| compound | theory | remark | energy of formation [eV atom⁻¹] |
|---|---|---|---|
| amorphous Si0.7La0.21Ti0.09O0.948N0.632 | ML-r2SCAN | a learned potential made the glass | -2.3 |
| amorphous (SiO2)0.818(Sc2O3)0.136(WO3)0.045 | ML-r2SCAN | a learned potential made the glass | -3.0 |
| amorphous Ba0.48Si0.37Al0.15O0.913N0.355 | ML-r2SCAN | a learned potential made the glass | -2.5 |
| amorphous Y37Mg35Si28 oxide | ML-r2SCAN | a learned potential made the glass | -3.3 |
| amorphous Sr54S46 oxide | ML-r2SCAN | a learned potential made the glass | -2.7 |
| amorphous (SiO2)0.667(Ta2O5)0.22(Y2O3)0.113 | ML-r2SCAN | a learned potential made the glass | -3.1 |
| amorphous Ge oxynitride with 17% N | ML-r2SCAN | a learned potential made the glass | -1.8 |
| amorphous (SiO2)0.764(Al2O3)0.09(SrO)0.112(La2O3)0.034 | ML-r2SCAN | a learned potential made the glass | -3.1 |
| amorphous Ge60Sb13Te27 | ML-r2SCAN+D3 | a learned potential made the glass | 0.0 |
| amorphous Si0.59Ti0.41O1.505N0.33 | ML-r2SCAN | a learned potential made the glass | -2.6 |
| amorphous Ge16As22Te34Se28 | ML-r2SCAN+D3 | a learned potential made the glass | 0.0 |
| amorphous La0.67Si0.33O1.211N0.303 | ML-r2SCAN | a learned potential made the glass | -3.0 |
| amorphous Ge28Sb26Te21Se25 | ML-r2SCAN+D3 | a learned potential made the glass | 0.0 |
| amorphous (Al2O3)0.681(SiO2)0.202(TiO2)0.118 | ML-r2SCAN | a learned potential made the glass | -3.1 |
| amorphous Ge4Si4Te75Se17 | ML-r2SCAN+D3 | a learned potential made the glass | 0.1 |
| amorphous Te59Al22Y19 oxynitride with 24% N | ML-r2SCAN | a learned potential made the glass | -1.8 |
| amorphous Si0.4Sc0.35Sr0.25O1.107N0.312 | ML-r2SCAN | a learned potential made the glass | -2.9 |
| amorphous (SiO2)0.78(SrO)0.22 | ML-r2SCAN | a learned potential made the glass | -3.0 |
| amorphous (SiO2)0.56(SrO)0.44 | ML-r2SCAN | a learned potential made the glass | -3.1 |
| amorphous (SiO2)0.552(Al2O3)0.227(SrO)0.221 | ML-r2SCAN | a learned potential made the glass | -3.1 |
| amorphous Ge19As15Te66 | ML-r2SCAN+D3 | a learned potential made the glass | 0.1 |
| amorphous Al0.96La0.04O1.167N0.222 | ML-r2SCAN | a learned potential made the glass | -2.8 |
| amorphous Ga9Ge31Si3Sb36Te21 | ML-r2SCAN+D3 | a learned potential made the glass | 0.0 |
| amorphous As29Ge9Te54Se8 | ML-r2SCAN+D3 | a learned potential made the glass | 0.1 |
| amorphous (SiO2)0.947(Sc2O3)0.053 | ML-r2SCAN | a learned potential made the glass | -3.0 |
| amorphous Si10Ga11Te62S17 | ML-r2SCAN+D3 | a learned potential made the glass | -0.2 |
| amorphous Si0.75Y0.25O0.997N0.585 | ML-r2SCAN | a learned potential made the glass | -2.4 |
| amorphous Pd18Ga4Sb19Se59 | ML-r2SCAN+D3 | a learned potential made the glass | -0.4 |
| amorphous Sr35Si33Y20Al12 oxide | ML-r2SCAN | a learned potential made the glass | -3.3 |
| amorphous As20Sb8Se72 | ML-r2SCAN+D3 | a learned potential made the glass | 0.0 |
| amorphous Sb86Mg14 oxide | ML-r2SCAN | a learned potential made the glass | -1.9 |
| amorphous Al0.37Si0.32Ti0.31O1.275N0.36 | ML-r2SCAN | a learned potential made the glass | -2.6 |